| Compound | Method | Remark | Modulus of elasticity in tension [GPa] |
|---|---|---|---|
| amorphous Si94Fe6 oxide | ML-r²SCAN+rVV10 | a learned potential made the glass | 68 |
| amorphous Ti58Al20La15Y7 oxide | ML-r²SCAN+rVV10 | a learned potential made the glass | 118 |
| amorphous Ge22As46Se32 | ML-r²SCAN+rVV10 | a learned potential made the glass | 25.3 |
| non-crystalline As64Te20Se16 | ML-r²SCAN+rVV10 | a learned potential made the glass | 20.6 |
| non-crystalline Si32B13C42H13 (2.272 g/cc) | ML-r²SCAN+rVV10 | a learned potential made the glass | 190 |
| melt-quenched amorphous Hf<sub>23.2</sub>La<sub>14</sub>Si<sub>2.8</sub>O<sub>34.2</sub>N<sub>25.8</sub> | ML-r²SCAN+rVV10 | a learned potential made the glass | 115 |
| non-crystalline 62SnO2-26ZnO-12HfO2 (mol%) | ML-r²SCAN+rVV10 | a learned potential made the glass | 125 |
| amorphous Hf57Nb26W10La7 oxynitride with 40% N | ML-r²SCAN+rVV10 | a learned potential made the glass | 140 |
| non-crystalline Ga38As7Te55 | ML-r²SCAN+rVV10 | a learned potential made the glass | 30.6 |
| non-crystalline 88.9MgO·11.1Bi2O3 | ML-r²SCAN+rVV10 | a learned potential made the glass | 96 |
| amorphous Fe75Ga8B7C10 | ML-r²SCAN | a learned potential made the glass; the modulus is about 15% above a fully relaxed glass's | 153 |
| non-crystalline 59BaO-33SiO2-8HfO2 (mol%) | ML-r²SCAN+rVV10 | a learned potential made the glass | 51.6 |
| non-crystalline W34Si55B11 | ML-r²SCAN+rVV10 | a learned potential made the glass | 182 |
| non-crystalline 53.8La2O3-27.7HfO2-18.5SrO (mol%) | ML-r²SCAN+rVV10 | a learned potential made the glass | 81 |
| amorphous Ge42Se30Te28 | ML-r²SCAN+rVV10 | a learned potential made the glass | 24.2 |
| non-crystalline 56Al2O3·39Ga2O3·5In2O3 | ML-r²SCAN+rVV10 | a learned potential made the glass | 138 |
| non-crystalline 44.6Nb2O5-20.7La2O3-34.7HfO2 (mol%) | ML-r²SCAN+rVV10 | a learned potential made the glass | 86 |
| non-crystalline 97.4SiO2·2.6Y2O3 | ML-r²SCAN+rVV10 | a learned potential made the glass | 68 |
| non-crystalline 48.6ZnO-38.4SiO2-13In2O3 (mol%) | ML-r²SCAN+rVV10 | a learned potential made the glass | 86 |
| non-crystalline 41.8HfO2-17.6Lu2O3-27.5ZrO2-13.1In2O3 (mol%) | ML-r²SCAN+rVV10 | a learned potential made the glass | 127 |
| non-crystalline 56SnO2-20.7In2O3-12.7Al2O3-10.7HfO2 (mol%) | ML-r²SCAN+rVV10 | a learned potential made the glass | 128 |
| a-Zr39Ti23Nb20B18 | ML-r²SCAN | a learned potential made the glass; the modulus is about 15% above a fully relaxed glass's | 97 |
| non-crystalline La0.58Hf0.32B0.1O0.779N0.587 | ML-r²SCAN+rVV10 | a learned potential made the glass | 88 |
| non-crystalline Ge29Te18Se53 | ML-r²SCAN+rVV10 | a learned potential made the glass | 16.0 |